# Surrogate-model predictions for possibly hypothetical materials (not simulated directly)

Formula & Functional & Remark & φ$_{Bp}$ [eV] \\
\hline
Ru$_{2}$P/c-BN (001) & ML-r2SCAN with HSE06 band edges & this method failed a lab check & 2.50 \\
HfRh/In$_{2}$AsP (001) & ML-r2SCAN with HSE06 band edges & this method failed a lab check & 0.85 \\
ScRh on AlGaN2(0001) & ML-r2SCAN with HSE06 band edges & this method failed a lab check & 2.83 \\
Zr$_{5}$Si$_{3}$/Ga$_{2}$AsP (001) & ML-r2SCAN with HSE06 band edges & this method failed a lab check & 0.89 \\
PtIn$_{2}$/ZnTe (110) & ML-r2SCAN with HSE06 band edges & this method failed a lab check & 0.76 \\
Mo$_{2}$B/InAlP$_{2}$ (110) & ML-r2SCAN with HSE06 band edges & this method failed a lab check & 1.35 \\
LaGe on GaN(000-1) & ML-r2SCAN with HSE06 band edges & this method failed a lab check & 1.97 \\
TaCr$_{2}$/InP (001) & ML-r2SCAN with HSE06 band edges & this method failed a lab check & 0.94 \\
Zr$_{3}$Au/BP (110) & ML-r2SCAN with HSE06 band edges & this method failed a lab check & 0.76 \\
Mo/4H-SiC (0001) & ML-r2SCAN with HSE06 band edges & this method failed a lab check & 1.95 \\
Nb3Ga2 on SiGe(001) & ML-r2SCAN with HSE06 band edges & this method failed a lab check & 0.47 \\
SrVO$_{3}$/CdZnTe$_{2}$ (001) & ML-r2SCAN with HSE06 band edges & this method failed a lab check & 0.74 \\